These calculated values have been blurred a little, so none is exact

Compound; Symmetry; Case; Method; Remark; Result
ZnTe; -; Be_Zn bound to a nearest-neighbour Zn vacancy in charge state -2, zinc-blende; approximate r2SCAN; -; migration barrier (in all three dimensions) 1.3 eV
AlN; -; diffusing Hf interstitials in charge state +4, wurtzite; approximate r2SCAN; In r2SCAN a form with the displaced host atom further from the guest, or the host further rearranged, lies up to 0.6 eV below the lowest compact form; energy barrier for diffusion (excluding formation) (within the (0 0 1) plane) 1.8 eV
Al2O3; R-3c; Be migration by the interstitial mechanism, corundum, charge +2; approximate r2SCAN; -; long-range migration barrier (in all three dimensions) 1.62 eV
SiO2; P3221; P migration by the interstitial mechanism, α-quartz, charge -1; approximate r2SCAN; -; migration energy (along [0 0 1]) 0.89 eV
GaAs; F-43m; interstitially diffusing Ru, q = 0, zinc-blende, unpaired electrons: 2; approximate HSE06; The search reached its limit of time before it had tried every likely hop, so a lower path is likelier than usual; migration barrier (in all three dimensions) 0.91 eV
rhombohedral YOF; -; interstitial He atoms, q = 0; approximate r2SCAN; -; migration barrier (within the (0 0 1) plane) 1.76 eV
Sc2O3; Ia-3; Ru migration by the interstitial mechanism, bixbyite, charge +2; approximate HSE06; "At the highest saddle the closed shell isn't the lowest electronic state; If the spin changes on the way, to 2 unpaired electrons, the barrier in r2SCAN could be as low as 3.01 eV; If the spin changes on the way, to 2 unpaired electrons, the barrier in HSE06 could be as low as 3.08 eV"; energy barrier for diffusion (excluding formation) (in all three dimensions) 3.74 eV
SnO; P4/nmm; Sb interstitial, q = -1, tetragonal; approximate r2SCAN; -; rate-limiting migration barrier (within the (0 0 1) plane) 0.63 eV
Y3Al5O12; Ia-3d; migration of interstitial gallium, garnet, charge +1; approximate r2SCAN; -; migration barrier (in all three dimensions) 0.39 eV
ZnSe; F-43m; H migration by the interstitial mechanism, zinc-blende, charge +1; approximate r2SCAN; -; kinetic barrier to long-range diffusion (in all three dimensions) 0.34 eV
BeO; P63mc; migration of interstitial germanium, wurtzite, charge 0; approximate HSE06; -; hopping barrier for long-range diffusion (within the (0 0 1) plane) 1.11 eV
SnO2; P42/mnm; +6 state of the W interstitial, rutile; approximate r2SCAN; "r2SCAN's barrier changed by -0.32 eV from the smaller supercell to the larger, so it may not be converged in the cell's size; In r2SCAN another form that isn't compact lies up to 0.2 eV below the one that the barrier counts from; The lowest form's or the saddle's largest moves, in the smaller cell and then in HSE06, add up to over 0.8 Å, so HSE06's value is less sure"; rate-limiting migration barrier (within the (0 0 1) plane) 1.82 eV